TiGa2 in Cmmm by ML-r2SCAN meta-GGA -> elastic stiffness constant C<sub>33</sub> 207 GPa
Hf1 Ir2 Nb1 Y1 in #119 by ML-r2SCAN meta-GGA -> λ<sub>dip</sub> (reflectance) 461 nm
SrCu3Ga2 in P4mm by ML-r2SCAN meta-GGA -> maximum Drude plasma frequency 6.00 eV
N2 Sc1 Sr1 in #122 by ML-r2SCAN meta-GGA -> rms band velocity at the Fermi level 1.91 ×10⁵ m/s
Ge1 Pt1 S3 in #12, missing Pt atom by ML-r2SCAN+rVV10 with HSE06 band edges (remark: further charges may be stable) -> transition level ε(+/0) measured down from the CBM 1.89 eV
Cl8 Hg2 K2 Pd1 in #12 by ML-r2SCAN+rVV10 -> heat of formation with spin-orbit effects included -1.31 eV/atom
F6 P1 Zn1 in #149 by ML-r2SCAN meta-GGA -> vibrational free energy F<sub>vib</sub> at T = 50 K 64.3 meV per atom
Hf2 Ni2 Zn1 in #127 by ML-r2SCAN meta-GGA -> smallest eigenvalue of the unscreened plasma frequency tensor 3.29 eV
Ag9 Gd21 O4 S42 Se1 in #1 by ML-r2SCAN shifted to the HSE06 gap -> double refraction at long wavelengths 0.116
Ca3MgAg8 in R3m by ML-r2SCAN meta-GGA -> R(650 nm) 84.0 %
Cs2Cu2Si4O11 in P-1 by ML-r2SCAN shifted to the HSE06 gap -> V<sub>d</sub> 47.3
BaZn11Sb in C2/m by ML-r2SCAN meta-GGA -> solar absorptance of an opaque sample 23.7 %
Ba1 O12 Rh3 Sc4 in #204 by ML-r2SCAN meta-GGA -> imaginary dielectric function ε<sub>2</sub> (interband only) at 5 eV 5.74
Nb2NiRh4As3 in P-4m2 by ML-r2SCAN meta-GGA -> product of resistivity and electron mean free path along the most favourable axis 23.8 ×10⁻¹⁶ Ω m²
Sc7Au2Te2 in Imm2 by ML-r2SCAN meta-GGA -> elastic stiffness constant C<sub>13</sub> 55 GPa
Al5 Ga3 Pd6 Y19 in #160 by ML-r2SCAN meta-GGA -> transverse speed of sound 2.44 km s⁻¹
Au2 Tc1 Tl5 in #150 by ML-r2SCAN meta-GGA -> total DOS at the Fermi energy 0.479 per eV per atom
Au1 Ga1 Sc1 in #62 by ML-r2SCAN meta-GGA -> small-sphere absorption in water over the 400–700 nm range 16.9 μm²/μm³
Ge1 La1 Te3 in #162 by ML-r2SCAN and r2SCAN+rVV10 -> highest infrared-active longitudinal optical mode frequency 251 1/cm
Rb2LiLuSb2 in Ibam by ML-r2SCAN+rVV10 -> predicted lowest direct bandgap including spin-orbit interaction 1.58 eV
Ge4 In1 Na2 O12 Sc1 in #5 by ML-r2SCAN meta-GGA -> valence-band density-of-states effective mass 7.6 mₑ
Au(001) on RuB2(110) (ruthenium diboride structure) by ML-r2SCAN+rVV10 (remark: this method failed a lab check) -> contact angle 3 °
As2 O1 Sr4 in #139 by ML-r2SCAN+rVV10 -> speed of sound (longitudinal) 4.75 km s⁻¹
Si1 Sn1 Y2 in #11 by ML-r2SCAN meta-GGA -> cohesive energy per atom 4.90 eV/atom